| formula | symmetry | system | method | remark | result |
|---|---|---|---|---|---|
| ordered Mg0.5Cd0.5SiP2 | I-4, no. 82 | gallium dopant on a cadmium site, in the growth limit that most favours this defect | ML-r²SCAN with HSE06 band edges | further charges may be stable | formation energy with Fermi level in mid gap 0.0 eV |
| CrRb2Te3O12(10-11) surface | R-3m, no. 166 | from the bulk band edges | ML-HSE06 | - | ionization potential 6.5 eV |
| TiCaTeO6 | P-31c, no. 163 | neutral titanium monovacancy, titanium chemical potential at its upper limit | ML-r²SCAN+U | - | defect formation energy 14.8 eV |
| BaZnO2(01-12)/CaNb2O6(010) junction | - | - | ML-r²SCAN+rVV10 | this method failed a lab check | work of separation 1.7 J/m² |
| Sc9VMo2N12 | P1 | - | ML-PBEsol | - | bulk modulus 237 GPa |
| tristrontium silicate (Sr3SiO5) | I4/mcm, no. 140 | - | ML-r²SCAN, averaged at 300 K, over all directions | - | mean hole mass 1.6 mₑ |
| Na4Sr5Co4N6 (sodium strontium cobalt nitride) | Pm, no. 6 | - | ML-r²SCAN | - | hole mass 5 m_e |
| Zr3Si2/Ge(110) metal-semiconductor junction | - | - | ML-r²SCAN with HSE06 band edges | this method failed a lab check | electron barrier 0.5 eV |